# Machine-learning estimates (not simulated directly)

Q: What does ML-r²SCAN give for Ba₂AgReO₆ in Fm3̄m, No. 225 (temperature: 300)?
A: The κ_L (avg., isotopically pure, 300 K, r2SCAN-BTE) is 1.41 W/m·K.

Q: What does ML-r²SCAN give for Ca₂V₂O₇ in P1̄, No. 2?
A: The κ_L (avg., isotopically pure, 300 K, r2SCAN-BTE) is 2.26 W/m·K.

Task: estimate the ML-r2SCAN+U result for MnMo₂PtO₁₀ in C2/c, No. 15 (at 300 K).
Answer: lattice thermal conductivity κ_pure of isotopically pure material 4.7 W/m·K

Task: estimate the ML-r²SCAN result for ordered Cs₀.₅Rb₀.₅GaO₂ in Pbca, No. 61 (at 300 K).
Answer: lattice thermal conductivity κ_pure of isotopically pure material 1.04 W/m·K

Q: What does ML-r²SCAN give for BiInSe₃ in Cmc2₁, No. 36 (at 300 K)?
A: The lattice thermal conductivity κ_pure of isotopically pure material is 1.37 W/m·K.

Q: What does ML-r²SCAN give for KPrCoO₃ in C2/m, No. 12 (at 300 K)?
A: The lattice thermal conductivity κ_pure of isotopically pure material is 3.21 W/m·K.

Q: What does ML-r²SCAN give for ordered CaTe₀.₅Se₀.₅ in R3m, No. 160 (at 300 K)?
A: The lattice thermal conductivity κ_pure of isotopically pure material is 2.63 W/m·K.

Task: estimate the ML-r2SCAN+U result for CaSiTi(PO4)3 in Cc (at 300 K).
Answer: lattice thermal conductivity κ_pure of isotopically pure material 1.64 W/m·K